crystal, symmetry, method, result
tetragonal HfScRu6, P4/mmm, ML-DFT-r2SCAN, intraband plasma frequency 5.68 eV
monoclinic TaNb3P, P2/m, ML-DFT-r2SCAN, intraband plasma frequency 3.39 eV
cubic Mg6Ni16Sn7, Fm-3m, ML-DFT-r2SCAN, intraband plasma frequency 2.98 eV
Ba2YAl3Sn4, P-4m2, ML-DFT-r2SCAN, intraband plasma frequency 3.92 eV
LaRu2As2, I4/mmm, ML-DFT-r2SCAN, intraband plasma frequency 4.06 eV
orthorhombic MgPt4P2, Cmmm, ML-DFT-r2SCAN, intraband plasma frequency 4.29 eV
monoclinic Cu2As2Pd5Pt5, C2/m, ML-DFT-r2SCAN, intraband plasma frequency 3.83 eV
tetragonal CaTa22NbVIr10, P-42m, ML-DFT-r2SCAN, intraband plasma frequency 2.99 eV
monoclinic MgNiTi3, P21/c, ML-DFT-r2SCAN, intraband plasma frequency 1.65 eV
orthorhombic Ir2CuZn3, Cmmm, ML-DFT-r2SCAN, intraband plasma frequency 5.17 eV
rhombohedral Ca5Zn3Cu5Sb2Rh5, R3m, ML-DFT-r2SCAN, intraband plasma frequency 3.23 eV
trigonal Hf3SnH4N2, P-3m1, ML-DFT-r2SCAN, r2SCAN plasma frequency 4.64 eV
monoclinic TaAgPt3W8, Pm, ML-DFT-r2SCAN, intraband plasma frequency 3.70 eV
orthorhombic Pd2AuGe, Pnma, ML-DFT-r2SCAN, intraband plasma frequency 4.33 eV
hexagonal Cu2AgGa3, P63/mmc, ML-DFT-r2SCAN, intraband plasma frequency 6.93 eV
Mg2PtNi, R-3, ML-DFT-r2SCAN, intraband plasma frequency 4.97 eV